Estimates, from a fitted model

For each compound: ML-estimated band gap [eV]; ML-estimated volume per atom [Å³/atom]; ML-estimated static dielectric constant; ML-estimated bulk modulus [GPa]; ML-estimated Debye temperature [kelvin]
FeSi2O6 3.08 12.33 6.4 65 531
LiTa3S2O12 4.12 13.33 21.2 67 350
Sn0.85Cu0.15O2 (P4_2/mnm, No. 136) 3.02 11.56 13.0 190 506
MnGa2S3.95Se0.05 3.50 21.7 8.8 50 306
NdPSe2.88S0.12 1.77 25.1 15.0 47 212
BaP0.25Si0.75S3 3.56 25.7 9.9 35 246
Eu0.9La0.1V2BiO8 2.69 13.98 18.8 100 340
CeP2Br4N3 3.04 24.1 7.1 21 187